According to ML-DFT-r2SCAN, the (100) surface of Zr3Ga (Pm-3m) has a surface energy γ of 1.78 J m⁻².